## a-SiO2/a-HfO2 heterostructure with a ternary oxide interlayer of 75 cation% Li and 25 cation% Bi
ML-DFT-r2SCAN results
remark: a learned potential made the glass; this method failed a lab check; the HfO2 is largely crystalline
gate threshold voltage shift: -1.014 V

## a-SiO2/a-HfO2 heterostructure with a ternary oxide interlayer of 75 cation% Be and 25 cation% V
ML-DFT-r2SCAN results
remark: a learned potential made the glass; this method failed a lab check; the HfO2 is largely crystalline
gate threshold voltage shift: 0.089 V

## a-SiO2/a-HfO2 heterostructure with a ternary oxide interlayer of 75 cation% Zr and 25 cation% P
ML-DFT-r2SCAN results
remark: a learned potential made the glass; this method failed a lab check; the HfO2 is largely crystalline
gate threshold voltage shift: -0.179 V

## a-SiO2/a-HfO2 heterostructure with a ternary oxide interlayer of 50 cation% Ta and 50 cation% Zr
ML-DFT-r2SCAN results
remark: a learned potential made the glass; this method failed a lab check; the HfO2 is largely crystalline
gate threshold voltage shift: -0.116 V

## a-SiO2/a-HfO2 heterostructure with a ternary oxide interlayer of 75 cation% Nb and 25 cation% Ce
ML-DFT-r2SCAN results
remark: a learned potential made the glass; this method failed a lab check; the HfO2 is largely crystalline
gate threshold voltage shift: -0.384 V

## a-SiO2/a-HfO2 heterostructure with a ternary oxide interlayer of 75 cation% Yb and 25 cation% Ce
ML-DFT-r2SCAN results
remark: a learned potential made the glass; this method failed a lab check; the HfO2 is largely crystalline
gate threshold voltage shift: -0.298 V

## a-SiO2/a-HfO2 heterostructure with a ternary oxide interlayer of 75 cation% P and 25 cation% Ag
ML-DFT-r2SCAN results
remark: a learned potential made the glass; this method failed a lab check; the HfO2 is largely crystalline
gate threshold voltage shift: -0.787 V

## a-SiO2/a-HfO2 heterostructure with a ternary oxide interlayer of 50 cation% Gd and 50 cation% Sr
ML-DFT-r2SCAN results
remark: a learned potential made the glass; this method failed a lab check; the HfO2 is largely crystalline
gate threshold voltage shift: -0.859 V

## amorphous SiO2/HfO2 with an oxide layer of 75% La and 25% Sm
ML-DFT-r2SCAN results
remark: a learned potential made the glass; this method failed a lab check; the HfO2 is largely crystalline
gate threshold voltage shift: -0.613 V

## amorphous SiO2/HfO2 with an oxide layer of Bi, at 3.6×10¹⁴ cations/cm²
ML-DFT-r2SCAN results
remark: a learned potential made the glass; this method failed a lab check; the HfO2 is largely crystalline
gate threshold voltage shift: -0.719 V

## amorphous SiO2/HfO2 with an oxide layer of Ta, at 3.6×10¹⁴ cations/cm²
ML-DFT-r2SCAN results
remark: a learned potential made the glass; this method failed a lab check; the HfO2 is largely crystalline
gate threshold voltage shift: -0.220 V

## a-SiO2/actinium oxide/a-HfO2 heterostructure with an interlayer cation sheet density of 3.6×10¹⁴ cm⁻²
ML-DFT-r2SCAN results
remark: a learned potential made the glass; this method failed a lab check; the HfO2 is largely crystalline
gate threshold voltage shift: -0.599 V

## amorphous SiO2/HfO2 with an oxide layer of 75% Sr and 25% Ga
ML-DFT-r2SCAN results
remark: a learned potential made the glass; this method failed a lab check; the HfO2 is largely crystalline
gate threshold voltage shift: -0.889 V

## a-SiO2/a-HfO2 heterostructure with a ternary oxide interlayer of 50 cation% Li and 50 cation% Ti
ML-DFT-r2SCAN results
remark: a learned potential made the glass; this method failed a lab check; the HfO2 is largely crystalline
gate threshold voltage shift: -0.628 V

## a-SiO2/a-HfO2 heterostructure with a ternary oxide interlayer of 50 cation% Lu and 50 cation% In
ML-DFT-r2SCAN results
remark: a learned potential made the glass; this method failed a lab check; the HfO2 is largely crystalline
gate threshold voltage shift: -0.173 V

## a-SiO2/a-HfO2 heterostructure with a ternary oxide interlayer of 75 cation% Th and 25 cation% Mo
ML-DFT-r2SCAN results
remark: a learned potential made the glass; this method failed a lab check; the HfO2 is largely crystalline
gate threshold voltage shift: -0.314 V